# Surrogate-model predictions for known or invented materials (not simulated directly)

Crystal & Symmetry & Case & Theory & Result \\
\hline
monolayer PtTe2 on Pd(110) & - & - & ML-r2SCAN+rVV10 & ideal work of separation (unrelaxed) 2.11 J m-2 \\
MgZnSnO₄ & #74 & interstitial Sn diffusion, ion charge: 2, path: the easiest & ML-r2SCAN on a learned potential's paths & migration barrier 0.70 eV \\
MgAg₃Sn & #63 & neutral missing Ag atom, Ag-rich limit & ML-r2SCAN+rVV10 & E_form 0.35 eV \\
ZnMo₂O₇ & #148 & - & ML-r²SCAN & mean κ_lat at 300 K with no phonon–isotope scattering (r2SCAN phonon BTE) 1.16 W/m·K \\